These calculated values have been blurred a little, so none is exact.

The approximate PBE0 result for the transition level above valence band (-1/-2) of Ge on Y's site next to a vacancy of O in cubic Y2O3 (Ia-3) is about 5.37 eV.
As for the Mn_Ga-Zn_Ga complex in α-gallium(III) nitride, the transition level above valence band (0/-1) with approximate DFT-r2SCAN comes out at about 1.14 eV.
Approximate DFT-r2SCAN | the Al_Si-Al_Si complex in c-silicon | transition level above valence band (-1/-2) | 0.65 eV
The short answer is that the approximate DFT-HSE06 transition level above valence band (0/-1) for Mg on B's site next to a vacancy of N in h-BN (P63/mmc) is 4.6 eV.
